The following values are all machine-learning estimates of the named functional's results, rather than calculations or measurements. Some random noise has been added.

Method: surrogate r2SCAN+rVV10; property: relaxed separation work (lower of the values for leaving the impurity on the film or on the substrate); structure: the Al₃Sc (111)/C49-structured TiSi₂ (001) interface with Cl at a coverage of 2/3 ML (remark: this method has passed no lab check, and failed one on pairs that react); value: 0.7 J m⁻².
For a system consisting of a H–Mg defect pair (H_i–Mg_Ge) in tetragonal GeO2, the surrogate HSE binding energy E_b (neutral defects, > 0 is attractive) is 3.8 eV.
Surrogate HSE predicts the E_bind (neutral defects, positive means attraction) for the gold–magnesium complex (Au_Sn–Mg_Sn) in α-SnO (P4/nmm, no. 129) to be 0.59 eV.
Density functional theory with surrogate HSE puts the E_bind for neutral defects (isolated defects minus complex) for the Pd–P complex (Pdᵢ–P_O) in cuprite Cu₂O at 2.2 eV.
